Estimates for ideal, clean interfaces

| Formula | Theory | Remark | W_sep [J/m^2] |
|---|---|---|---|
| CrB-type NiB(010)/hexagonal Pt2Ge(10-11) | ML-r2SCAN+rVV10 | - | 3.19 |
| Co2Si-type Ni2Ge(100)/rhombohedral BaNiF6(10-10) | ML-r2SCAN+rVV10 | this method failed a lab check: work of separation | 1.26 |
| MAX-phase Ti2GaN(0001)/monoclinic ZrTe3(10-1) | ML-r2SCAN+rVV10 | - | 2.99 |
| Immm Ti3B4(001) on I4/mmm Hf3Te2(001) | ML-r2SCAN+rVV10 | - | 1.38 |
| tetragonal PdHg(111)/Cu3Au-type VIr3(100) | ML-r2SCAN+rVV10 | - | 3.83 |
| hexagonal TaSi2(10-10)/cubic Ca(100) | ML-r2SCAN+rVV10 | - | 2.3 |
| Cu3Au(111)/orthorhombic perovskite-type CaTiO3(001) | ML-r2SCAN+rVV10 | this method failed a lab check: a work of adhesion's change between two substrates | 0.88 |
| CaCu5-type ThIr5(0001)/cubic CsH(100) | ML-r2SCAN+rVV10 | this method failed a lab check: work of separation | 1.88 |
| K2NiF4-type Ba2ZrS4(001)/tetragonal BaMoO4(001) | ML-r2SCAN+rVV10 | - | 0.51 |
| P6/mmm ScB2(11-20) on Pm-3m HoHg(110) | ML-r2SCAN+rVV10 | - | 3.19 |
| tetragonal VNi3(112)/monoclinic BiO2(111) | ML-r2SCAN+rVV10 | this method failed a lab check: work of separation | 4.53 |
| α-Al(110)/cubic Laves phase NdPt2(110) | ML-r2SCAN+rVV10 | - | 3.75 |